{"formula": "α-nickel(II) orthosilicate", "case": "native O interstitial", "xc": "ML-r²SCAN with HSE06 band edges", "remark": "further charges may be stable", "E(+/0) - E_VBM [eV]": 0.87}
{"formula": "Na3Ac3Mg2I13Cl3", "sg": "C2/c", "case": "O on Cl's site", "xc": "ML-r²SCAN+rVV10 with HSE06 band edges", "remark": "further charges may be stable", "E(+/0) - E_VBM [eV]": 0.72}
{"formula": "sphalerite zinc telluride", "case": "native Zn interstitial", "xc": "ML-DD-RSH-CAM", "remark": "further charges may be stable", "E(+/0) - E_VBM [eV]": 1.61}
{"formula": "Ba3Sr4O7", "sg": "Immm, No. 71", "case": "Y on the Sr site", "xc": "ML-r²SCAN with HSE06 band edges", "remark": "further charges may be stable", "E(+/0) - E_VBM [eV]": 3.85}
{"formula": "CaO (quicklime)", "sg": "Fm-3m, No. 225", "case": "F on the O site", "xc": "ML-DFT-HSE06", "remark": "further charges may be stable", "E(+/0) - E_VBM [eV]": 5.35}
{"formula": "AgMg3InS5", "sg": "P1, No. 1", "case": "In-on-Mg antisite defect", "xc": "ML-DFT-HSE06", "remark": "further charges may be stable", "E(+/0) - E_VBM [eV]": 2.73}
{"formula": "CdZn2(PO4)2", "sg": "P21/c", "case": "Cd on Zn's site", "xc": "ML-DD-RSH-CAM", "remark": "further charges may be stable", "E(+/0) - E_VBM [eV]": 2.02}
{"formula": "LiCaVO4", "sg": "Cmcm", "case": "O vacancy", "xc": "ML-DFT-HSE06", "remark": "further charges may be stable", "E(+/0) - E_VBM [eV]": 3.97}
{"formula": "Cu(IO3)2 (copper iodate)", "sg": "P21/m, No. 11", "case": "Mo on the O site", "xc": "ML-r²SCAN+rVV10 with HSE06 band edges", "remark": "further charges may be stable", "E(+/0) - E_VBM [eV]": 2.28}
{"formula": "V2O5 (vanadium(V) oxide)", "sg": "Cmcm, No. 63", "case": "interstitial H atom", "xc": "ML-DFT-HSE06", "remark": "further charges may be stable", "E(+/0) - E_VBM [eV]": 2.64}
{"formula": "BaZrO3 (BZO)", "sg": "I4/mcm, No. 140", "case": "Cl on the O site", "xc": "ML-DFT-HSE06", "remark": "further charges may be stable", "E(+/0) - E_VBM [eV]": 4.73}
{"formula": "Ra2Ca4Ta2O11", "sg": "Pm, No. 6", "case": "Eu on the Ca site", "xc": "ML-r²SCAN with HSE06 band edges", "remark": "further charges may be stable", "E(+/0) - E_VBM [eV]": 3.27}